Estimated by a model fitted to DFT

| crystal | functional | remark | W_sep [J m⁻²] |
|---|---|---|---|
| barium carbonate (001)/RbHoSe2 (10-11) interface | ML-estimated r²SCAN+rVV10 | - | 0.5 |
| LaPd3 (111)/calcium hexafluoroplatinate (01-12) interface | ML-estimated r²SCAN+rVV10 | this method failed a lab check: work of separation | 2 |